Estimates, from a fitted model

# ML-estimated work function [eV]; ML-estimated Young's modulus E [gigapascals]; ML-estimated volume per atom [Å^3]; ML-estimated maximum zone-centre phonon frequency [cm⁻¹]
SnH6Br3NO is 4.78 18 16.2 2700
RuMg2 is 3.81 100 17.3 340
GaCoN2 is 4.65 210 10.9 740
ZrS0.46Se1.54 is 5.29 59 25 300
FeBaKS3 is 3.74 36 27 390
Eu2Cs3Br9 (#194) is 4.61 16 38 180
AlSr2 is 2.54 28 38 210
ZrCI3H6N is 4.74 19 18.7 2800
BiLaSe3 is 4.96 62 28 180
Ni1.6Ge0.4N2 is 5.21 210 9.9 750
Sm4O3N2 is 3.16 160 16.1 540
ErMo6Pt2 is 4.12 210 16.5 310
H6PtCNCl3 is 5.17 16 13.2 3000
R3c MgPbO3 is 5.87 180 11.9 610
Sc3Mo2 is 3.44 90 20 270
La0.3Sr0.7B6 is 2.53 300 10.4 1200